Surrogate-model predictions

| crystal | symmetry | case | functional | remark | result |
|---|---|---|---|---|---|
| C-type Sc2O3 | - | F_O–Be_i complex | ML-predicted hybrid DFT (HSE06) | shallow levels aren't counted | transition level above valence band (+3/+1) 4.23 eV |
| cubic Y2O3 | Ia-3 | Si_Y–Sr_Y complex | ML-predicted hybrid DFT (HSE06) | shallow levels aren't counted | transition level above valence band (+1/0) 0.94 eV |
| HfO2 | Pca21 | Mn on Hf's site next to interstitial Hf | ML-predicted hybrid DFT (HSE06) | shallow levels aren't counted | transition level above valence band (+5/+4) 0.44 eV |
| wurtzite GaN | - | Al_Ga–Ta_Ga complex | ML-predicted hybrid DFT (HSE06) | shallow levels aren't counted | transition level above valence band (+2/+1) 2.5 eV |